Neural-network predictions for possibly hypothetical materials (not simulated directly).

| crystal | symmetry | case | method | result |
|---|---|---|---|---|
| Mg3Fe2O6 | P-1, triclinic | at 300 K | ML-r2SCAN+U | phonon thermal conductivity for a grain size of 100 nm 5.1 W m⁻¹ K⁻¹ |
| BaAlP4 | Cmmm, orthorhombic | - | ML-r2SCAN meta-GGA | reflectivity (550 nm) 29.7 % |